crystal & symmetry & case & method & remark & result \\
\hline
tetragonal TiBaO₃(114) surface & P4mm & from the bulk band edges & ML-HSE & - & valence band maximum below the vacuum level 6.4 eV \\
monoclinic RhLiNaF₅ & C2/c & - & ML-r2SCAN and HSE06 & - & εs 5.5 \\
amorphous Ta39W31Si30 oxide & - & - & ML-r2SCAN+rVV10 & a learned potential made the glass & ΔEf -2.7 eV/atom \\
Ti₃Sn/amorphous alumina interface, with 7 O/nm² at the interface & - & - & ML-r²SCAN & a learned potential made the glass; this method failed a lab check & effective workfunction Φ_eff 4.0 eV \\
amorphous Si94B6 oxynitride with 31% N & - & - & ML-r2SCAN with HSE06's shift & a learned potential made the glass; this method failed a lab check & predicted optical band gap (Tauc) 5.4 eV \\
BaCa2MgSi2S8 & P-3 & at 300 K & ML-r²SCAN & - & lattice contribution to thermal conductivity in the isotopically pure limit 1.2 W/(m K) \\
orthorhombic SnKCl₃ & P2₁2₁2₁ & - & ML-r2SCAN+rVV10 & - & predicted VBM–CBM gap 3.5 eV \\
monoclinic NpMnLi₂S₄ & P2/m & - & ML-r²SCAN & - & average electron effective mass 8 m_e \\
cubic RhNi₃(110) surface & Pm3̄m & - & ML-r²SCAN & - & electron work function 4.5 eV \\
junction between In₀.₅Ga₀.₅P₀.₁₂₅Sb₀.₈₇₅ and Al₀.₇₅In₀.₂₅As, (110) orientation, at the in-plane lattice constant of InAs₀.₈₇₅P₀.₁₂₅ & - & - & ML-HSE06+SOC & this method failed a lab check & conduction-band edge of the second layer above that of the first layer -0.1 eV \\
Bi8NiGe7Se20 & P3m1 & - & ML-r2SCAN+rVV10 & - & predicted VBM–CBM gap 0.5 eV \\
monoclinic Zr₄HfN & C2/c & - & ML-GGA-PBEsol & - & ρ(300 K) 94 μΩ cm \\
tetragonal Ni₈Ga₇As₂C₄ & P4/mnc & - & ML-r²SCAN & - & predicted VBM–CBM gap 0.0 eV \\
largely disordered Zr₃Ti/amorphous zirconia interface & - & - & ML-r²SCAN & a learned potential made the glass; this method failed a lab check & effective workfunction Φ_eff 3.6 eV \\
tetragonal Ba₂O₃ & I4₁/amd & - & ML-G0W0 with spin-orbit coupling & - & predicted VBM–CBM gap 4.2 eV \\
rhombohedral YGdSmO₂ & R3̄m & - & ML-HSE & 4f levels left out & predicted VBM–CBM gap 0.0 eV \\